Estimates for ideal, clean interfaces

| compound | method | remark | result |
|---|---|---|---|
| film of trigonal IrGe4 (10-11) on SiC (100) (F-43m) | estimated r²SCAN+rVV10 | this method failed a lab check: work of separation | ideal work of separation (W_sep) 3.93 J m⁻² |
| Pnma Pt3Ge2(001) on Pmn21 Cu3PSe4(010) | estimated r²SCAN+rVV10 | this method failed a lab check: work of separation | ideal work of separation (W_sep) 0.81 J m⁻² |
| P63/mmc Zr(10-10) on I41/amd ScPO4(110) | estimated r²SCAN+rVV10 | this method failed a lab check: work of separation | ideal work of separation (W_sep) 1.42 J m⁻² |
| Pnma SrY2O4(001) on Pnna GeAsSe(001) | estimated r²SCAN+rVV10 | - | ideal work of separation (W_sep) 0.46 J m⁻² |
| film of cubic LaMg (100) on orthorhombic V6Si5 (010) | estimated r²SCAN+rVV10 | - | ideal work of separation (W_sep) 2.74 J m⁻² |
| Fm-3m Mg2Sn(111) on Cmc21 Si2N2O(100) | estimated r²SCAN+rVV10 | - | ideal work of separation (W_sep) 1.94 J m⁻² |
| film of cubic Co2MnSi (110) on perovskite GdScO3 (001) | estimated r²SCAN+rVV10 | this method failed a lab check: work of separation | ideal work of separation (W_sep) 1.85 J m⁻² |
| film of cubic CoAl (110) on cubic LiBr (100) | estimated r²SCAN+rVV10 | this method failed a lab check: work of separation | ideal work of separation (W_sep) 0.33 J m⁻² |
| film of cubic Pd3Sn (111) on hexagonal BaAg5 (0001) | estimated r²SCAN+rVV10 | - | ideal work of separation (W_sep) 2.34 J m⁻² |
| Pm-3m Pd3Sn(111) on Fm-3m DyH2(111) | estimated r²SCAN+rVV10 | - | ideal work of separation (W_sep) 2.28 J m⁻² |
| film of hexagonal Zr3Al3C5 (0001) on bcc Cs (111) | estimated r²SCAN+rVV10 | - | ideal work of separation (W_sep) 0.75 J m⁻² |
| Rh (001)/Ru-terminated caesium chloride-structured RuSi (111) interface | estimated r²SCAN+rVV10 | this method has passed no lab check, and failed one on pairs that react | separation work 4.11 J m⁻² |
| film of tetragonal Nb5Si3 (100) on cubic LaTe (100) | estimated r²SCAN+rVV10 | - | ideal work of separation (W_sep) 2.06 J m⁻² |
| film of cubic RuAl (110) on rhombohedral Y2C (10-14) | estimated r²SCAN+rVV10 | - | ideal work of separation (W_sep) 2.82 J m⁻² |
| film of orthorhombic Ti6Ge5 (010) on cubic Ba3SnO (110) | estimated r²SCAN+rVV10 | - | ideal work of separation (W_sep) 1.59 J m⁻² |
| film of orthorhombic V2B3 (010) on cubic CdTe (100) | estimated r²SCAN+rVV10 | this method failed a lab check: work of separation | ideal work of separation (W_sep) 1.97 J m⁻² |
| film of hexagonal V2AlC (10-10) on tetragonal CuInSe2 (101) | estimated r²SCAN+rVV10 | this method failed a lab check: work of separation | ideal work of separation (W_sep) 1.27 J m⁻² |
| film of cubic Rb2O (110) on tetragonal Ba2HfS4 (001) | estimated r²SCAN+rVV10 | - | ideal work of separation (W_sep) 0.59 J m⁻² |
| film of monoclinic Ni3Sn4 (100) on tetragonal SrMoO4 (001) | estimated r²SCAN+rVV10 | this method failed a lab check: work of separation | ideal work of separation (W_sep) 0.82 J m⁻² |
| film of zinc-blende BeTe (110) on rhombohedral CdCl2 (0001) | estimated r²SCAN+rVV10 | - | ideal work of separation (W_sep) 0.17 J m⁻² |
| film of fcc Cu (110) on TaN (10-10) (P-62m) | estimated r²SCAN+rVV10 | - | ideal work of separation (W_sep) 3.3 J m⁻² |
| film of tetragonal MnIr (110) on tetragonal CdSnP2 (110) | estimated r²SCAN+rVV10 | this method failed a lab check: work of separation | ideal work of separation (W_sep) 2.61 J m⁻² |
| R-3m PtCoO2(0001) on P63/mmc MoS2(0001) | estimated r²SCAN+rVV10 | this method failed a lab check: work of separation | ideal work of separation (W_sep) 2.51 J m⁻² |
| film of bcc Li (111) on tetragonal LuPO4 (110) | estimated r²SCAN+rVV10 | this method failed a lab check: work of separation | ideal work of separation (W_sep) 0.98 J m⁻² |